These calculated values have been blurred a little, so none is exact

Calculations on the complex formed by a N-on-O substitution and interstitial H in theta-aluminum oxide (#12) with approximate HSE yield a binding energy (positive if they attract) (N_O(+1) + H_i(+1) → N_O–H_i(+2)) of -0.24 eV. Calculations on the complex formed by a Si-on-Hf substitution and a Ta-on-Hf substitution in hafnia (#29) with approximate HSE yield a binding energy (positive if they attract) (Si_Hf(+1) + Ta_Hf(+1) → Si_Hf–Ta_Hf(+2)) of 0.35 eV. Calculations on Al on Zr's site next to Ta on Zr's site in monoclinic ZrO2 (P21/c) with approximate HSE yield a transition level above valence band (+1/0) of 0.67 eV. With approximate HSE, we obtain for the complex formed by a Mg-on-Si substitution and a Sc-on-Si substitution in 4H-silicon carbide a transition level above valence band (-1/-2) of 1.08 eV.